Within ML-HSE06, V14W14O76Se in R3 is found to have an estimated energy gap including spin-orbit interaction of 1.43 eV.

CaMgReSn2S5O24 in P1 was studied in ML-r2SCANh, where its estimated energy gap including spin-orbit interaction equals 2.05 eV.